# Output of a DFT surrogate for real and hypothetical materials (not first-principles results)

Lu2W2O9 [P-1], missing O atom by ML-HSE06 (remark: further charges may be stable) → donor level (0/+1) above Ev 3.93 eV
Mg2HfTa3N6 [C2/m] by ML-r²SCAN → rigidity modulus 178 GPa
DyCrGe4 [Cmmm] by ML-r²SCAN → bulk modulus B0 86 GPa
melt-quenched amorphous Sc-W-O (cation ratio Sc:W = 80:20) by ML-r²SCAN (remark: a learned potential made the glass) → static relative permittivity 19.2
amorphous As85Al15 oxide by ML-r²SCAN (remark: a learned potential made the glass) → predicted bandgap with tail states 3.36 eV
Si0.21875Ge0.71875Sn0.0625/Si0.75Ge0.25 heterostructure on a (110) GaAs substrate by ML-HSE06 + spin-orbit coupling (remark: this method failed a lab check) → barrier height for electrons going from Si0.21875Ge0.71875Sn0.0625 to Si0.75Ge0.25 -0.28 eV
amorphous SiO2/HfO2 interface modified by an oxide layer of 75 at.% Th and 25 at.% In on a cation basis by ML-r²SCAN (remark: a learned potential made the glass; this method failed a lab check; the HfO2 is largely crystalline) → gate threshold voltage shift -0.303 V
ScTaSi2Te6 [R3] by ML-r²SCAN+U → electron effective mass m* 0.95 m_e
a-Hf-Mo-Ga-P (26 at.% Mo, 18 at.% Ga and 8 at.% P, balance Hf) by ML-r²SCAN (remark: a learned potential made the glass) → energy of formation from the elements -0.26 eV per atom
OZnAlSi2 [I-4m2] by ML-r²SCAN → predicted VBM–CBM gap 0.00 eV
Mg3Zr2O7(010) [Cmcm] by ML-r²SCAN → E_surf 1.14 J m⁻²
walstromite (BaCa2Si3O9), substitutional Li impurity at the Ca site by ML-HSE06 (remark: further charges may be stable) → acceptor level (-1/0) above Ev 0.92 eV
Ba2InSb5O12 [P-31m] by ML-r²SCAN → mh 1.97 m_e
WTi2Be [Fm-3m] by ML-r²SCAN → rigidity modulus 48.1 GPa
K2CeMnO4 [P2/c], Mn/K site exchange, charge: 0 by ML-r²SCAN+U → E_f (close antisite pair) 1.91 eV
GdSi on ZnSe(001) by ML-r²SCAN → interfacial energy -0.98 J m⁻²